Approximate values from a learned model:

* tetraindium tritelluride (In4Te3) (R-3m, rhombohedral), In_Te–Te_In double antisite, charge: 0: ML-r²SCAN+rVV10 antisite pair formation energy (nearby sites) 1.07 eV
* Ca2Co2ClF7 (P21/m), at 300 K: ML-r²SCAN+U phonon thermal conductivity of the isotopically pure crystal 2.07 W/mK
* Al5 Mg1 N7 Si1 (I-42m, tetragonal): ML-r2SCAN lattice contribution to the thermal conductivity at 300 K (directional average, single isotope per element, r2SCAN + BTE) 128 W/mK
* SmSbTe (Ccc2), (001) surface: ML-RPBE RPBE E_ad(OH) -0.30 eV